Q: What does ML-r²SCAN with HSE06's shift give for amorphous (ZnO)0.84(SnO2)0.16 (remark: a learned potential made the glass; this method failed a lab check)?
A: The refractive index at 633 nm is 2.09.

Task: estimate the ML-r²SCAN with HSE06's shift result for amorphous Bi0.43La0.39B0.18O0.896N0.403 (remark: a learned potential made the glass; this method failed a lab check).
Answer: refractive index at 633 nm 2.32

Q: What does ML-r²SCAN with HSE06's shift give for amorphous Ni61Y39 oxide (remark: a learned potential made the glass; this method failed a lab check)?
A: The refractive index at 633 nm is 2.03.

Q: What does ML-r²SCAN with HSE06's shift give for amorphous Si0.56Al0.44O1.208N0.381 (remark: a learned potential made the glass; this method failed a lab check)?
A: The refractive index at 633 nm is 1.69.

Task: estimate the ML-r²SCAN with HSE06's shift result for amorphous Si50Ti25P25 oxide (remark: a learned potential made the glass; this method failed a lab check).
Answer: refractive index at 633 nm 1.66

Task: estimate the ML-r²SCAN with HSE06's shift result for amorphous Al73Si22B5 oxynitride with 44% N (remark: a learned potential made the glass; this method failed a lab check).
Answer: refractive index at 633 nm 1.83

Task: estimate the ML-r²SCAN with HSE06's shift result for amorphous Hf35C53O12 (mass density 2.239 g cm⁻³) (remark: a learned potential made the glass; this method failed a lab check).
Answer: refractive index at 633 nm 2.8

Task: estimate the ML-r²SCAN with HSE06's shift result for amorphous (ZrO2)0.95(GeO2)0.05 (remark: a learned potential made the glass; this method failed a lab check).
Answer: refractive index at 633 nm 2.19

Task: estimate the ML-r²SCAN with HSE06's shift result for amorphous (SiO2)0.844(Y2O3)0.064(Al2O3)0.052(B2O3)0.04 (remark: a learned potential made the glass; this method failed a lab check).
Answer: refractive index at 633 nm 1.53

Q: What does ML-r²SCAN with HSE06's shift give for amorphous (La2O3)0.412(HfO2)0.473(Ga2O3)0.115 (remark: a learned potential made the glass; this method failed a lab check)?
A: The refractive index at 633 nm is 2.04.

Task: estimate the ML-r²SCAN with HSE06's shift result for amorphous (ZrO2)0.522(WO3)0.391(Ta2O5)0.087 (remark: a learned potential made the glass; this method failed a lab check).
Answer: refractive index at 633 nm 2.05

Q: What does ML-r²SCAN with HSE06's shift give for amorphous Si0.54La0.28Al0.18O1.64N0.086 (remark: a learned potential made the glass; this method failed a lab check)?
A: The refractive index at 633 nm is 1.72.